Estimated by a model fitted to DFT

| crystal | space group | case | theory | remark | result |
|---|---|---|---|---|---|
| monoclinic hafnium oxide | P2_1/c | complex formed by Cd substituting for Hf and Sr substituting for Hf (Cd_Hf–Sr_Hf) | ML-estimated HSE06 hybrid DFT | - | binding energy (positive if they attract) (between neutral defects) 1.06 eV |
| monoclinic ZrO2 | P21/c | Ta on Zr's site next to W on Zr's site | surrogate HSE06 hybrid DFT | shallow levels aren't counted | transition level below conduction band (+1/0) 0.7 eV |
| 2H-tungsten diselenide | - | complex formed by an interstitial Na atom and a native Se interstitial (Na_i–Se_i) | ML-HSE06 hybrid DFT | - | binding energy (positive if they attract) (Na_i(+1) + Se_i(0) → Na_i–Se_i(+1)) 0.12 eV |
| silicon | - | W hopping between interstitial positions, 1+ charge state | ML-HSE06 hybrid DFT | - | migration barrier 1.77 eV |
| GaP | F-43m | Sb migration by the interstitial mechanism, zinc-blende, charge -1 | estimated r2SCAN meta-GGA | - | migration barrier 0.88 eV |
| Cu2O | Pn-3m | W migration by the interstitial mechanism, cuprite, charge 0 | ML-estimated HSE06 hybrid DFT | - | migration barrier 1.1 eV |
| Si2N2O | Cmc21 | Te on N's site next to interstitial C | surrogate HSE06 hybrid DFT | - | binding energy (positive if they attract) (Te_N(+1) + C_i(-1) → Te_N–C_i(0)) 2.03 eV |
| monoclinic IGZO | P2/m | complex formed by Sb substituting for In and antisite Zn on the Ga sublattice (Sb_In–Zn_Ga), an ordered alloy | ML-estimated HSE06 hybrid DFT | - | binding energy (positive if they attract) (Sb_In(+2) + Zn_Ga(-1) → Sb_In–Zn_Ga(+1)) 0.66 eV |